Estimated by a model fitted to DFT

{"formula": "Fm-3m RbI(110)/R-3m KDyS₂(10-14)", "xc": "surrogate r²SCAN+rVV10", "ideal work of separation (W_sep) [J m-2]": 0.3}
{"formula": "Fm-3m Pd(110)/P2₁/c Sr₂B₂O₅(100)", "xc": "surrogate r²SCAN+rVV10", "remark": "this method failed a lab check: work of separation", "ideal work of separation (W_sep) [J m-2]": 0.9}
{"formula": "film of Mg(0001) on Si₂N₂O(010)", "xc": "surrogate r²SCAN+rVV10", "remark": "this method failed its lab check", "separation work [J m-2]": 1.7}
{"formula": "I4/mcm Hf2Si(101) on R-3m NaYS2(0001)", "xc": "surrogate r²SCAN+rVV10", "remark": "this method failed a lab check: work of separation", "ideal work of separation (W_sep) [J m-2]": 0.8}
{"formula": "P6₃/m Ti₃Se₄(10-10)/Pnma Sb₂Se₃(100)", "xc": "surrogate r²SCAN+rVV10", "remark": "this method failed a lab check: work of separation", "ideal work of separation (W_sep) [J m-2]": 0.9}
{"formula": "P6₃/mmc RhTe(10-10)/Fm-3m Mg₂Si(110)", "xc": "surrogate r²SCAN+rVV10", "remark": "this method failed a lab check: work of separation", "ideal work of separation (W_sep) [J m-2]": 1.2}
{"formula": "Im-3m Ta(111)/Pa-3 CuS₂(100)", "xc": "surrogate r²SCAN+rVV10", "ideal work of separation (W_sep) [J m-2]": 5.3}
{"formula": "Pm-3m ThTe(110)/P-4m2 InGaP₂(112) [zincblende (110)]", "xc": "surrogate r²SCAN+rVV10", "remark": "this method failed a lab check: work of separation", "ideal work of separation (W_sep) [J m-2]": 1.6}
{"formula": "Fd-3m MgAl₂O₄(110)/Pm-3m KTaO₃(110)", "xc": "surrogate r²SCAN+rVV10", "ideal work of separation (W_sep) [J m-2]": 2.7}
{"formula": "P4/mmm TiAl(110)/Fm-3m Ni(100)", "xc": "surrogate r²SCAN+rVV10", "ideal work of separation (W_sep) [J m-2]": 4.9}
{"formula": "Fm-3m Pd(111)/R-3m KSmS₂(0001)", "xc": "surrogate r²SCAN+rVV10", "remark": "this method failed a lab check: work of separation", "ideal work of separation (W_sep) [J m-2]": 0.5}
{"formula": "Fm-3m Ag(110)/Immm RbO(013)", "xc": "surrogate r²SCAN+rVV10", "remark": "this method failed a lab check: work of separation", "ideal work of separation (W_sep) [J m-2]": 0.4}
{"formula": "Fm-3m Ag(111)/Fm-3m ScSb(100)", "xc": "surrogate r²SCAN+rVV10", "ideal work of separation (W_sep) [J m-2]": 1.3}
{"formula": "Cmc2₁ MoP₂(010)/Fm-3m PbSe(100)", "xc": "surrogate r²SCAN+rVV10", "remark": "this method failed a lab check: work of separation", "ideal work of separation (W_sep) [J m-2]": 0.6}
{"formula": "R32 Ni₃Se₂(10-11)/Fddd SrN₆(011)", "xc": "surrogate r²SCAN+rVV10", "remark": "this method failed a lab check: work of separation", "ideal work of separation (W_sep) [J m-2]": 0.4}
{"formula": "I4/mmm TiH2(112) on R3m NiS(11-20)", "xc": "surrogate r²SCAN+rVV10", "ideal work of separation (W_sep) [J m-2]": 1.9}
{"formula": "P6₃/mmc MnTe(10-12)/R-3 Y₆WO₁₂(10-11)", "xc": "surrogate r²SCAN+rVV10", "ideal work of separation (W_sep) [J m-2]": 1.3}
{"formula": "R-3m PtCoO₂(11-20)/I4₁/amd Sn(100)", "xc": "surrogate r²SCAN+rVV10", "ideal work of separation (W_sep) [J m-2]": 2}
{"formula": "Fm-3m CoSi2(111) on P63/mmc Na3As(0001)", "xc": "surrogate r²SCAN+rVV10", "remark": "this method failed a lab check: work of separation", "ideal work of separation (W_sep) [J m-2]": 0.9}
{"formula": "Im-3m Ta(110)/I4/mmm OsAl₂(101)", "xc": "surrogate r²SCAN+rVV10", "remark": "this method failed a lab check: work of separation", "ideal work of separation (W_sep) [J m-2]": 4}
{"formula": "P-6m2 WC(10-10) on Cmcm CaAg(111)", "xc": "surrogate r²SCAN+rVV10", "ideal work of separation (W_sep) [J m-2]": 2.5}
{"formula": "Fm-3m YH₂(110)/Fm-3m KCl(100)", "xc": "surrogate r²SCAN+rVV10", "remark": "this method failed a lab check: work of separation", "ideal work of separation (W_sep) [J m-2]": 0.4}
{"formula": "Ce(001) on VN(110) (rock salt structure)", "xc": "surrogate r²SCAN+rVV10", "remark": "this method has passed no lab check, and failed one on pairs that react", "separation work [J m-2]": 3.7}
{"formula": "Cm AlGa₃N₄(010) [wurtzite (11-20)]/Pm-3m K₃OI(100)", "xc": "surrogate r²SCAN+rVV10", "ideal work of separation (W_sep) [J m-2]": 1.8}
{"formula": "P6₃/mmc Ho(10-11)/P6₃/mmc Ti₂GaC(0001)", "xc": "surrogate r²SCAN+rVV10", "ideal work of separation (W_sep) [J m-2]": 3.1}
{"formula": "Fd-3m CoAl₂O₄(111)/C2/m NiPS₃(001)", "xc": "surrogate r²SCAN+rVV10", "ideal work of separation (W_sep) [J m-2]": 0.7}
{"formula": "Cmc2₁ BaZnF₄(110)/P31c Si₃N₄(10-10)", "xc": "surrogate r²SCAN+rVV10", "ideal work of separation (W_sep) [J m-2]": 1.9}
{"formula": "Fm-3m KBr(110)/F-43m HfPdSn(110)", "xc": "surrogate r²SCAN+rVV10", "ideal work of separation (W_sep) [J m-2]": 0.9}
{"formula": "P6₃/mmc LiO(0001)/P-43m Cu₃VSe₄(110)", "xc": "surrogate r²SCAN+rVV10", "ideal work of separation (W_sep) [J m-2]": 0.8}
{"formula": "P-6m2 MoP(0001)/P3₁12 V₆C₅(0001)", "xc": "surrogate r²SCAN+rVV10", "ideal work of separation (W_sep) [J m-2]": 6}
{"formula": "film of Ce(111) on YVO₄(100)", "xc": "surrogate r²SCAN+rVV10", "remark": "this method failed a lab check: a work of adhesion's change between two substrates", "separation work [J m-2]": 1.8}
{"formula": "F-43m GaP(110)/R-3m NaTmS₂(10-14)", "xc": "surrogate r²SCAN+rVV10", "ideal work of separation (W_sep) [J m-2]": 0.7}